non-crystalline La₀.₃₃Hf₀.₂₇Si₀.₂₂Ta₀.₁₈O₁.₉₃ | ML-r2SCAN+rVV10 (remark: a learned potential made the glass) | modulus of elasticity: 91 GPa
non-crystalline Hf₀.₈₆Ta₀.₀₉Si₀.₀₅O₂.₀₄ | ML-r2SCAN+rVV10 (remark: a learned potential made the glass) | modulus of elasticity: 142 GPa
amorphous Hf67Al25Zr8 oxide | ML-r2SCAN+rVV10 (remark: a learned potential made the glass) | modulus of elasticity: 153 GPa
a-Fe₀.₆₃Nb₀.₁₉Zr₀.₁₈ | ML-r²SCAN (remark: a learned potential made the glass; the modulus is about 15% above a fully relaxed glass's) | modulus of elasticity: 113 GPa
non-crystalline Se₀.₈₁S₀.₁₄Si₀.₀₅ | ML-r2SCAN+rVV10 (remark: a learned potential made the glass) | modulus of elasticity: 11.1 GPa
amorphous Si62Ti23Al15 oxide | ML-r2SCAN+rVV10 (remark: a learned potential made the glass) | modulus of elasticity: 70 GPa
non-crystalline Ti₀.₄₈B₀.₂₇P₀.₂₅O₁.₉₉ | ML-r2SCAN+rVV10 (remark: a learned potential made the glass) | modulus of elasticity: 69 GPa
amorphous C84Si9O7 at 2.721 g/cm³ | ML-r2SCAN+rVV10 (remark: a learned potential made the glass) | modulus of elasticity: 346 GPa
non-crystalline silicon-carbon-hydrogen (56 at.% Si, 35 at.% C and 9 at.% H, mass density 2.660 g cm⁻³) | ML-r2SCAN+rVV10 (remark: a learned potential made the glass) | modulus of elasticity: 209 GPa
non-crystalline Te₀.₄₅S₀.₂₉Si₀.₂₆ | ML-r2SCAN+rVV10 (remark: a learned potential made the glass) | modulus of elasticity: 14.0 GPa
non-crystalline Zn₀.₇₉Al₀.₁₆Sr₀.₀₅O₁.₀₈ | ML-r2SCAN+rVV10 (remark: a learned potential made the glass) | modulus of elasticity: 89 GPa
amorphous Hf68Al21Zr11 oxide | ML-r2SCAN+rVV10 (remark: a learned potential made the glass) | modulus of elasticity: 152 GPa